Tl4BaSe7 (P-4) | ML-HSE | predicted electronic band gap: 1.0 eV
Sc4Fe5SiO15 (R32) | ML-HSE | predicted electronic band gap: 1.7 eV
PdSn7Ge16O48 (P2) | ML-HSE | predicted electronic band gap: 3.0 eV
Ca2SnAs6S14 (Pa-3) | ML-HSE | predicted electronic band gap: 2.1 eV
LaPaN2Te (I4mm) | ML-HSE | predicted electronic band gap: 2.0 eV
CsRb(H6TeO6)(SO4) (P2_1/c) | ML-HSE | predicted electronic band gap: 5.5 eV
ordered Mg0.4Zn0.6Se0.2Te0.8 (Cm) | ML-HSE | predicted electronic band gap: 2.5 eV
CaY4N4 (P2/m) | ML-HSE | predicted electronic band gap: 0.0 eV
Rb2PdF6 (P-3m1) | ML-GW (G0W0@r²SCAN) | predicted electronic band gap: 6.4 eV
Ba4Pd2ThTe8 (C2) | ML-HSE | predicted electronic band gap: 0.8 eV
Be(BH4)2 (C2/c) | ML-GW (G0W0@r²SCAN) | predicted electronic band gap: 9.8 eV
PdSiTeS (P-3m1) | ML-HSE | predicted electronic band gap: 0.0 eV